Estimated by a model fitted to DFT

- P6422 TaSi2(10-10) on P4/mbm Hf3Si2(111): ML-r2SCAN+rVV10 work of separation W_sep 3.7 J/m^2
- ZrTe3(001) [P21/m] on Ti8Se3(001) [C2/m]: ML-r2SCAN+rVV10 work of separation W_sep 1.7 J/m^2
- Ta5B6(111) [Cmmm] on Nb5B6(010) [Cmmm]: ML-r2SCAN+rVV10 work of separation W_sep 5.4 J/m^2
- Pt(001)–Ca-terminated CaTiO3(010) interface: ML-r2SCAN+rVV10 (remark: this method failed a lab check: a work of adhesion's change between two substrates) work of separation W_sep 1.3 J/m^2